Estimates, from a fitted model

For each compound: ML-estimated atomic volume [Å³ per atom]; ML-estimated melting point [K]
As4 Cd1 Li2 O12: 12.29, 1123
K2 O14 Rb14 Ti3: 21.7, 1036
Cs1 Ir2 O9 Sr3: 14.86, 1529
Er6 Mg1 Te2: 27.7, 1760
Er6 Mn1 Te2: 26.2, 1671
Ca2YC2O6F3: 11.94, 1249
Ag1 Se4 Tl2 V1: 26.8, 873
C7H5Sb2O2Re: 14.36, 654
N1 O3 Y3: 14.38, 2325
Br4 Hg4 O4 Pt1: 21.6, 793
CrH₂C₂NClF₃: 13.19, 580
Br5 H10 In1 N2 S1: 16.11, 521
tetragonal Cr1 Cu1 Ga1 Se4 [I4̄]: 21.9, 1160
Au1 Nb2 Se4: 21.2, 1388
B4 Ba2 Li1 O10 Sc1: 12.09, 1458
Bi1 O2 Pb2 S2 Sm1: 21.9, 1289
As6 Ba3 Cl9 H6 N7 O1: 19.07, 684
Ba3 Bi4 Ir2: 31.8, 1305
B5 Ho1 Ni1 O10: 8.61, 1572
Ge2 Nd2 O7: 13.26, 1739
Bi5 Mn1 O10 Tb1: 15.55, 1299
monoclinic As6 Cd2 Y3 [C2/m]: 23.0, 1518
Ba3 Cl2 O5 Pr2: 21.1, 1828
Co4 Fe3 O12 Sm1: 9.72, 1687